Cs₄S₃Te₃ (111̄) surface in P1, triclinic / ML-r²SCAN+rVV10 / surface energy σ: 0.3 J/m²